ML-r²SCAN with HSE06 band edges gives a silver-site vacancy in trigonal Ag2ScAlO4 (space group P-3m1, trigonal) (remark: further charges may be stable) a (0/1-) level relative to the valence band maximum of 0.2 eV. ML-r²SCAN with HSE06 band edges predicts that H vacancy in Ni2P2O7·2H2O (space group P-1) (remark: further charges may be stable) has a (0/1-) level relative to the valence band maximum of 1.9 eV. ML-r²SCAN with HSE06 band edges gives an oxygen substitutional on phosphorus in orthorhombic BeSiAsP (space group I2_12_12_1, orthorhombic) (remark: further charges may be stable) a (0/1-) level relative to the valence band maximum of 1.2 eV. ML-r²SCAN+rVV10 with HSE06 band edges gives a copper-site vacancy in triclinic CuInSnTe4 (space group P1, triclinic) (remark: further charges may be stable) a (0/1-) level relative to the valence band maximum of 0.0 eV. ML-DD-RSH-CAM predicts that a zirconium substitutional on barium in orthorhombic barium digermanate (space group Cmce, orthorhombic) (remark: further charges may be stable) has a (0/1-) level relative to the valence band maximum of 5.2 eV. ML-HSE predicts that H vacancy in SrHI3O9 (space group P21/c) (remark: further charges may be stable) has a (0/1-) level relative to the valence band maximum of 1.1 eV. ML-r²SCAN with HSE06 band edges gives a silicon-site vacancy in monoclinic Sr3Si2As4 (space group C2/c, monoclinic) (remark: further charges may be stable) a (0/1-) level relative to the valence band maximum of 1.1 eV. ML-r²SCAN+rVV10 with HSE06 band edges gives a beryllium-on-selenium antisite in tetragonal CuBeGaSe3 (space group I-42d, tetragonal) (remark: further charges may be stable) a (0/1-) level relative to the valence band maximum of 1.2 eV. ML-HSE predicts that a carbon substitutional on oxygen in rhombohedral magnesium orthovanadate (space group R-3m, rhombohedral) (remark: further charges may be stable) has a (0/1-) level relative to the valence band maximum of 3.6 eV. ML-HSE gives a zirconium substitutional on lanthanum in double perovskite La2MgGeO6 (remark: further charges may be stable) a (0/1-) level relative to the valence band maximum of 5.4 eV. ML-r²SCAN with HSE06 band edges predicts that an indium-site vacancy in rhombohedral copper indium oxide (space group R-3m, rhombohedral) (remark: further charges may be stable) has a (0/1-) level relative to the valence band maximum of 0.6 eV. ML-HSE gives P vacancy in ZnSiAsP (space group I212121) (remark: further charges may be stable) a (0/1-) level relative to the valence band maximum of 1.0 eV.